Estimated by a model fitted to DFT

Carbon replacing oxygen paired with molybdenum replacing aluminum in theta-alumina was studied in surrogate HSE06 (remark: shallow levels aren't counted), where its transition level above valence band (+3/+2) equals 1.31 eV.

Within surrogate HSE06, Ba on Zr's site next to N on O's site in monoclinic ZrO2 (P21/c) (remark: shallow levels aren't counted) is found to have a transition level above valence band (-1/-3) of 2.87 eV.

Calcium replacing hafnium paired with a carbon interstitial defect in baddeleyite-type hafnium oxide was studied in ML-estimated HSE06, where its binding energy (positive if they attract) (Ca_Hf(-2) + C_i(+1) → Ca_Hf–C_i(-1)) equals 1.14 eV.

Platinum replacing silicon paired with a hydrogen interstitial defect in 4H-silicon carbide was studied in surrogate HSE06, where its binding energy (positive if they attract) (Pt_Si(-2) + H_i(-1) → Pt_Si–H_i(-3)) equals 0.52 eV.